Properties predicted by machine learning for real and hypothetical materials (not first-principles results)

## Mo3Ga/indium phosphide (110) interface
ML-r2SCAN with HSE06 band edges results
remark: this method failed a lab check
φ_Bn: 0.3 eV